Neural-network predictions for possibly hypothetical materials (not simulated directly)

formula	space group	case	theory	remark	result
tetragonal LuVO4(100)/cubic TiCoSb(110) interface	-	-	ML-r2SCAN+rVV10 with HSE06 band edges	-	valence-band edge of LuVO4 above that of TiCoSb -3.49 eV
Sc in Ir at 550 K	-	-	ML-r2SCAN	-	segregation free energy at grain boundaries (ΔF_seg) -0.62 eV
Ga3AlN4	Cm	interstitial Ga	ML-r2SCAN with HSE06 band edges	further charges may be stable	donor level (+1/0) above Ev 3.64 eV
Ag0.5Na0.5TaO3–PbTi0.5Sn0.5O3 heterointerface (substrate: PbGeO3(001))	-	-	an ML model of a dielectric-dependent hybrid + spin-orbit coupling	this method failed a lab check	valence-band edge of Na0.5Ag0.5TaO3 above that of PbSn0.5Ti0.5O3 -0.36 eV
LaYCu2O4	P-3m1, #164	-	ML-r2SCAN	-	formation energy from the elements -2.53 eV atom⁻¹
Li6Ho(BO3)3	P21/c, #14	Mg substituting for Ho	ML-r2SCAN with HSE06 band edges	further charges may be stable; 4f levels left out	acceptor level (0/−1) above Ev 1.79 eV
Er2O2Po	I4/mmm, #139	-	ML-r2SCAN	-	G 41.8 GPa
Na4UO5	I4/m	Zr on O's site	ML-HSE06	further charges may be stable	donor level (+1/0) above Ev 3.15 eV